Surrogate-model predictions

According to surrogate HSE06, N on C's site next to Se on Si's site in 3C-SiC (F-43m) has a binding energy (Fermi level at the conduction band's bottom) of 1.12 eV.
At the ML-predicted HSE06 level, the first-neighbour pair formed by the Cl_O substitutional defect and the Y_Ge substitutional defect in tetragonal GeO2 shows an energy gain upon Cl_O(+1) + Y_Ge(-1) → Cl_O–Y_Ge(0) of 0.64 eV.
According to ML-estimated HSE06, a complex of an As_N substitution and an In_Al substitution in wurtzite AlN has a pair binding energy (As_N(+3) + In_Al(0) → As_N–In_Al(+3)) of 0.39 eV.
According to ML-estimated HSE06, a vacancy on the O sublattice with a vacant O site as its nearest neighbour in zircon-type HfSiO4 has a binding energy (positive if they attract) (v_O(0) + v_O(+2) → v_O–v_O(+2)) of 0.67 eV.